Values estimated by a neural network for real and hypothetical materials (not first-principles results).

Within an ML model of a dielectric-dependent hybrid with spin–orbit coupling, the Ba0.5Sr0.5TiO3/AgNbO3 heterojunction, (001) orientation, at the in-plane lattice constant of SrSnO3 (remark: this method failed a lab check) is found to have a band offset CBM(AgNbO3) − CBM(Ba0.5Sr0.5TiO3) of -0.46 eV.

CaSnO3/LaScO3 on SrHfO3(001) was studied in an ML model of a dielectric-dependent hybrid with spin–orbit coupling (remark: this method failed a lab check), where its band offset CBM(LaScO3) − CBM(CaSnO3) equals 2.44 eV.

the SrSnO3/SrTiO3 heterojunction, (001) orientation, at the in-plane lattice constant of CaHfO3 was studied in an ML model of a dielectric-dependent hybrid with spin–orbit coupling (remark: this method failed a lab check), where its band offset CBM(SrTiO3) − CBM(SrSnO3) equals -0.06 eV.

the LaAl0.25Sc0.75O3/PbZrO3 heterojunction, (001) orientation, at the in-plane lattice constant of BaTiO3 was studied in an ML model of a dielectric-dependent hybrid with spin–orbit coupling (remark: this method failed a lab check), where its band offset CBM(PbZrO3) − CBM(LaAl0.25Sc0.75O3) equals -2.32 eV.

the β-Al0.5In0.5GaO3/β-(Al0.625Ga0.375)2O3 heterojunction, (−201) orientation, at the in-plane lattice constant of β-Ga2O3 was studied in an ML model of a dielectric-dependent hybrid with spin–orbit coupling (remark: this method failed a lab check), where its band offset CBM(β-Al1.25Ga0.75O3) − CBM(β-Al0.5In0.5GaO3) equals 0.93 eV.

Within an ML model of a dielectric-dependent hybrid with spin–orbit coupling, the PbZr0.75Ti0.25O3/BaZrO3 heterojunction, (001) orientation, at the in-plane lattice constant of SrSnO3 (remark: this method failed a lab check) is found to have a band offset CBM(BaZrO3) − CBM(PbZr0.75Ti0.25O3) of 0.85 eV.

the KTaO3/SrZr0.75Sn0.25O3 heterojunction, (001) orientation, at the in-plane lattice constant of SrHf0.5Sn0.5O3 was studied in an ML model of a dielectric-dependent hybrid with spin–orbit coupling (remark: this method failed a lab check), where its band offset CBM(SrZr0.75Sn0.25O3) − CBM(KTaO3) equals 2.21 eV.

PbSnO3/K0.5Ag0.5NbO3 on BaTiO3(001) was studied in an ML model of a dielectric-dependent hybrid with spin–orbit coupling (remark: this method failed a lab check), where its band offset CBM(K0.5Ag0.5NbO3) − CBM(PbSnO3) equals -0.60 eV.

the AgTaO3/KNb0.75Sb0.25O3 heterojunction, (001) orientation, at the in-plane lattice constant of SrTiO3 was studied in an ML model of a dielectric-dependent hybrid with spin–orbit coupling (remark: this method failed a lab check), where its band offset CBM(KNb0.75Sb0.25O3) − CBM(AgTaO3) equals -0.77 eV.

the AgTa0.25Nb0.75O3/Ba0.5Sr0.5ZrO3 heterojunction, (001) orientation, at the in-plane lattice constant of YLuO3 was studied in an ML model of a dielectric-dependent hybrid with spin–orbit coupling (remark: this method failed a lab check), where its band offset CBM(Ba0.5Sr0.5ZrO3) − CBM(AgTa0.25Nb0.75O3) equals 2.11 eV.

Within an ML model of a dielectric-dependent hybrid with spin–orbit coupling, the LaLuO3/PbSnO3 heterojunction, (001) orientation, at the in-plane lattice constant of BaSnO3 (remark: this method failed a lab check) is found to have a band offset CBM(PbSnO3) − CBM(LaLuO3) of -3.44 eV.

Within an ML model of a dielectric-dependent hybrid with spin–orbit coupling, the CaSnO3/LaGa0.25Sc0.75O3 heterojunction, (001) orientation, at the in-plane lattice constant of LaGa0.25Sc0.75O3 (remark: this method failed a lab check) is found to have a band offset CBM(LaGa0.25Sc0.75O3) − CBM(CaSnO3) of 2.38 eV.